## Sn2Ag3Ga3In4 [Pm]
ML-r2SCAN meta-GGA results
maximum plasma frequency: 7.24 eV

## Sn3PdMg [C2/m]
ML-r2SCAN meta-GGA results
maximum plasma frequency: 5.10 eV

## RhPd5Ti2TaSe4 [R-3m]
ML-r2SCAN meta-GGA results
maximum plasma frequency: 2.10 eV

## Pt3MnCu2 [R-3m]
ML-r2SCAN meta-GGA results
maximum plasma frequency: 5.47 eV

## Sn3Li4La2As [P4mm]
ML-r2SCAN meta-GGA results
maximum plasma frequency: 3.81 eV

## La2Pd4FeP3 [P-4m2]
ML-r2SCAN meta-GGA results
maximum plasma frequency: 2.71 eV

## ZnNb12Ta6Zr3 [P63mc]
ML-r2SCAN meta-GGA results
maximum plasma frequency: 2.93 eV

## AgPtSi [Fdd2]
ML-r2SCAN meta-GGA results
maximum plasma frequency: 3.99 eV

## Pt2InTe3 [P-3m1]
ML-r2SCAN+rVV10 results
maximum plasma frequency: 3.31 eV

## Zn4HfMg2 [Immm]
ML-r2SCAN meta-GGA results
maximum plasma frequency: 6.11 eV

## Ag9CoNb2Sc15As2 [Fmm2]
ML-r2SCAN meta-GGA results
maximum plasma frequency: 2.20 eV

## Ge2Pd4Co3 [C2/m]
ML-r2SCAN meta-GGA results
maximum plasma frequency: 4.82 eV

## Fe3Nb2Sc4C3 [C2/c]
ML-r2SCAN meta-GGA results
maximum plasma frequency: 1.76 eV

## ZnIr3Y2P4 [P-4m2]
ML-r2SCAN meta-GGA results
maximum plasma frequency: 4.82 eV

## Ag9Ga8Al7 [R-3m]
ML-r2SCAN meta-GGA results
maximum plasma frequency: 6.26 eV

## Ir2MnRh3 [Cmmm]
ML-r2SCAN meta-GGA results
maximum plasma frequency: 4.93 eV

## Sc7Zr5B6Te2P4 [C2/m]
ML-r2SCAN meta-GGA results
maximum plasma frequency: 2.83 eV

## MgAu6Ag2 [C2/m]
ML-r2SCAN meta-GGA results
maximum plasma frequency: 7.54 eV

## ordered LaSi2.5Ge0.5 [I4mm]
ML-r2SCAN meta-GGA results
maximum plasma frequency: 4.83 eV

## Ca2Ga4FeIr6Ru4 [R3m]
ML-r2SCAN meta-GGA results
maximum plasma frequency: 2.84 eV

## Au2AgCuGa6Mg6 [P-3m1]
ML-r2SCAN meta-GGA results
maximum plasma frequency: 6.62 eV

## Ru2LaP2 [I4/mmm]
ML-r2SCAN meta-GGA results
maximum plasma frequency: 4.90 eV

## Sb4O6I [C2/m]
ML-r2SCAN meta-GGA results
maximum plasma frequency: 1.86 eV

## Mg6Sb2N [P21/c]
ML-r2SCAN+rVV10 results
maximum plasma frequency: 2.95 eV

## Zr12Mg11Ge5C6 [P4/mmm]
ML-r2SCAN meta-GGA results
maximum plasma frequency: 2.84 eV

## AuCuTi4 [P4/mmm]
ML-r2SCAN meta-GGA results
maximum plasma frequency: 3.51 eV

## Hf9As8P4 [P1]
ML-r2SCAN+rVV10 results
maximum plasma frequency: 2.62 eV

## Sc2BiTe [Pbcm]
ML-r2SCAN+rVV10 results
maximum plasma frequency: 3.08 eV

## Ni2RuY2 [Immm]
ML-r2SCAN meta-GGA results
maximum plasma frequency: 4.05 eV

## ordered Mg0.5Zn0.5Pd [P4/mmm]
ML-r2SCAN meta-GGA results
maximum plasma frequency: 7.87 eV

## SrMg3P4Pd9Pt3 [P4/mmm]
ML-r2SCAN meta-GGA results
maximum plasma frequency: 3.56 eV

## Sr6Ba2Si3SbAs10 [I-4m2]
ML-r2SCAN+rVV10 results
maximum plasma frequency: 2.19 eV